{"compound": "Ba2ThO4", "space_group": "Pbam", "system": "Ba migration by the vacancy mechanism, charge: 3, path: the easiest", "method": "ML-r2SCAN on a learned potential's paths", "Em [eV]": 0.80}
{"compound": "Ra3Bi4O9", "space_group": "#173", "method": "ML-r2SCAN", "directionally averaged lattice thermal conductivity κl at 300 K for a monoisotopic composition (Peierls–Boltzmann equation, r2SCAN) [W/mK]": 0.66}
{"compound": "Ba3CaCu4O8", "space_group": "C2/m", "system": "O migration by the vacancy mechanism, charge: -2, path: the easiest", "method": "ML-r2SCAN on a learned potential's paths", "Em [eV]": 0.97}
{"compound": "Fe3SiAg2Te3O12", "space_group": "P-1", "method": "ML-HSE06", "predicted VBM–CBM gap [eV]": 2.70}
{"compound": "TiSi2(001) (Fddd)/hexagonal MoSe2(0001)", "method": "ML-r2SCAN+rVV10 with HSE06 band edges", "remark": "this method failed a lab check", "Schottky barrier Φn [eV]": 0.39}
{"compound": "amorphous SiO2/HfO2 stack with an oxide layer whose cations are 75% gallium and 25% zirconium", "method": "ML-r2SCAN", "remark": "a learned potential made the glass; this method failed a lab check; the HfO2 is largely crystalline", "ΔVT [V]": 0.078}
{"compound": "non-crystalline Ti0.56Bi0.44O0.835N0.63", "method": "ML-r2SCAN", "remark": "a learned potential made the glass", "static relative permittivity εr": 33.7}
{"compound": "Ba6Si3Se6S2O4", "space_group": "#60", "method": "ML-r2SCAN", "predicted VBM–CBM gap [eV]": 3.23}
{"compound": "Cs6La3Ga4Cl4", "space_group": "P1", "method": "ML-r2SCAN", "shear modulus [GPa]": 8.0}
{"compound": "Ga0.5In0.5P/Al0.375In0.625P interface, (001) orientation, at the in-plane lattice constant of In0.6875Al0.3125P", "method": "ML-HSE06 with spin–orbit coupling", "remark": "this method failed a lab check", "conduction band discontinuity ΔEc (positive if higher in In0.625Al0.375P) [eV]": 0.23}
{"compound": "CaCu5-type ThIr5(10-10)/hexagonal SrCuAs(10-10)", "method": "ML-r2SCAN+rVV10 with HSE06 band edges", "remark": "this method failed a lab check", "Schottky barrier Φn [eV]": 0.73}
{"compound": "Nd7RhRu8O24", "space_group": "#6", "system": "neutral O vacancy defect (v_O), O-rich chemical potentials", "method": "ML-r2SCAN", "formation enthalpy [eV]": 3.95}
{"compound": "Li3PO4", "space_group": "#31", "system": "O-site Mn (Mn_O)", "method": "ML-r2SCAN with HSE06 band edges", "remark": "further charges may be stable", "charge-state transition level (0/-) referenced to the VBM [eV]": 6.37}
{"compound": "V3Ir on Si(110), with segregated Cl", "method": "ML-r2SCAN with HSE06 band edges", "remark": "this method failed a lab check", "Schottky barrier Φn [eV]": 0.50}
{"compound": "Fe4BiSbAs10Pd10", "space_group": "#57", "system": "neutral As vacancy defect (v_As), As-rich chemical potentials", "method": "ML-r2SCAN+rVV10", "formation enthalpy [eV]": 1.58}
{"compound": "NaK3WO5", "space_group": "P-1", "system": "(010) surface", "method": "ML-r2SCAN", "E_surf [J/m^2]": 0.36}
{"compound": "Pt(111) coating on Sc2O3(110) (bixbyite structure)", "method": "ML-r2SCAN+rVV10 with HSE06 band edges", "Schottky barrier Φn [eV]": 3.06}
{"compound": "Ba2CaWO6", "space_group": "#87", "system": "Ba-site K (K_Ba)", "method": "ML-r2SCAN with HSE06 band edges", "remark": "further charges may be stable", "charge-state transition level (0/-) referenced to the VBM [eV]": 0.96}
{"compound": "P4/nmm BiOF(001) on Pm-3m BaSnO3(110), fit 2", "method": "ML-r2SCAN+rVV10 with HSE06 band edges", "valence band discontinuity ΔEv (positive if higher in BiOF) [eV]": -0.10}
{"compound": "(100)-oriented Bi17Se24 surface", "space_group": "#1", "method": "ML-RPBE", "hydrogen adsorption energy calculated with the RPBE functional [eV]": 0.00}
{"compound": "non-crystalline Lu0.78Zn0.22O0.188N0.801", "method": "ML-r2SCAN+rVV10", "remark": "a learned potential made the glass", "Young's modulus of elasticity [GPa]": 115}
{"compound": "MgHf3N4", "space_group": "Cmmm", "method": "ML-r2SCAN", "shear modulus [GPa]": 186}
{"compound": "BaB4O7", "space_group": "#62", "method": "ML-r2SCAN", "clamped-ion permittivity ε∞ computed with the r2SCAN functional": 3.12}
{"compound": "Cs2SbF5", "space_group": "#63", "method": "ML-r2SCAN", "effective mass of holes [mₑ]": 11.8}